# Estimates from a network trained on simulations (not calculations)

a-Zr0.87Ta0.07La0.06O2.005 | ML-DFT-r2SCAN (remark: a learned potential made the glass) | static relative permittivity: 24.1
a-Ba0.6Zn0.29Sr0.11O | ML-DFT-r2SCAN (remark: a learned potential made the glass) | static relative permittivity: 16.3
amorphous Hf58Nb23La15Ni4 oxide | ML-DFT-r2SCAN (remark: a learned potential made the glass) | static relative permittivity: 20.9
amorphous Si76Sn17Ge7 oxide | ML-DFT-r2SCAN (remark: a learned potential made the glass) | static relative permittivity: 5.00
amorphous Ti78Ta16Y6 oxide | ML-DFT-r2SCAN (remark: a learned potential made the glass) | static relative permittivity: 28.7
a-Zn0.68Sn0.23Ga0.09O1.275 | ML-DFT-r2SCAN (remark: a learned potential made the glass) | static relative permittivity: 13.7
a-Nb0.74Si0.17La0.09O2.325 | ML-DFT-r2SCAN (remark: a learned potential made the glass) | static relative permittivity: 18.5
a-Ta0.75Si0.17Ti0.08O2.375 | ML-DFT-r2SCAN (remark: a learned potential made the glass) | static relative permittivity: 15.3
amorphous Si23Ge37Te32Se8 | ML-DFT-r2SCAN (remark: a learned potential made the glass) | static relative permittivity: 18.2
a-In0.13Ge0.5Te0.15Se0.22 | ML-DFT-r2SCAN (remark: a learned potential made the glass) | static relative permittivity: 27.3
a-Ba0.38Si0.32Hf0.17P0.13O1.685 | ML-DFT-r2SCAN (remark: a learned potential made the glass) | static relative permittivity: 10.3
a-BiYOxNy (Bi:Y = 68:32, O:N = 50:50) | ML-DFT-r2SCAN (remark: a learned potential made the glass) | static relative permittivity: 25.3
a-Zr0.83Ta0.17O2.085 | ML-DFT-r2SCAN (remark: a learned potential made the glass) | static relative permittivity: 23.6
a-Al0.7Zr0.3O1.65 | ML-DFT-r2SCAN (remark: a learned potential made the glass) | static relative permittivity: 13.0
a-Zn0.47Sn0.38Al0.15O1.455 | ML-DFT-r2SCAN (remark: a learned potential made the glass) | static relative permittivity: 13.6
a-HfTeOxNy (Hf:Te = 80:20, O:N = 50:50) | ML-DFT-r2SCAN (remark: a learned potential made the glass) | static relative permittivity: 24.5
amorphous As3Se97 | ML-DFT-r2SCAN (remark: a learned potential made the glass) | static relative permittivity: 8.3
amorphous Ga73Zn16Si11 oxide | ML-DFT-r2SCAN (remark: a learned potential made the glass) | static relative permittivity: 10.5
a-Hf0.32Ta0.27Si0.23Al0.18O2.045 | ML-DFT-r2SCAN (remark: a learned potential made the glass) | static relative permittivity: 11.8
a-Si0.44Y0.3Al0.26O1.72 | ML-DFT-r2SCAN (remark: a learned potential made the glass) | static relative permittivity: 8.9
amorphous Ti72Zr28 oxide | ML-DFT-r2SCAN (remark: a learned potential made the glass) | static relative permittivity: 29.2
a-Ta0.56Hf0.28Mg0.16O2.12 | ML-DFT-r2SCAN (remark: a learned potential made the glass) | static relative permittivity: 17.7
amorphous P50Si32Zr18 oxide | ML-DFT-r2SCAN (remark: a learned potential made the glass) | static relative permittivity: 5.97
a-Ga0.66Ti0.27B0.07O1.635 | ML-DFT-r2SCAN (remark: a learned potential made the glass) | static relative permittivity: 13.8
a-Ge0.31Te0.42Se0.27 | ML-DFT-r2SCAN (remark: a learned potential made the glass) | static relative permittivity: 17.2
amorphous Fe62Si38 oxide | ML-DFT-r2SCAN (remark: a learned potential made the glass) | static relative permittivity: 8.6
a-Si0.67Sc0.28B0.05O1.835 | ML-DFT-r2SCAN (remark: a learned potential made the glass) | static relative permittivity: 6.44
a-Te0.8Sc0.2O1.9 | ML-DFT-r2SCAN (remark: a learned potential made the glass) | static relative permittivity: 19.3
amorphous Hf38Al34Si28 oxynitride with 5% N | ML-DFT-r2SCAN (remark: a learned potential made the glass) | static relative permittivity: 10.7
a-Zn0.44Y0.29La0.27O1.28 | ML-DFT-r2SCAN (remark: a learned potential made the glass) | static relative permittivity: 18.8
a-Ta0.48Bi0.33Nb0.19O2.17 | ML-DFT-r2SCAN (remark: a learned potential made the glass) | static relative permittivity: 23.9
a-Lu0.67Zn0.19Hf0.09Si0.05O1.475 | ML-DFT-r2SCAN (remark: a learned potential made the glass) | static relative permittivity: 15.2